cubic LiTl(110)/tetragonal Zr₃GeO₈(001) / ML-r2SCAN+rVV10 (remark: this method failed a lab check) / work per unit area to separate the interface into two free surfaces 1.22 J m⁻²
BiGaO₃/Sr₀.₅Pb₀.₅HfO₃ grown on Ba₀.₅Sr₀.₅TiO₃(001) / an ML model of a dielectric-dependent hybrid + spin-orbit coupling (remark: this method failed a lab check) / conduction band step from the first layer to the second layer 0.83 eV
YTiGe4 in Amm2, Ge migration by the interstitial mechanism, path: the easiest / ML-r2SCAN on a learned potential's paths / diffusion barrier 0.22 eV
zinc telluride (001)–YIn₃ interface / ML-r2SCAN with HSE06 band edges (remark: this method failed a lab check) / electron barrier height 0.71 eV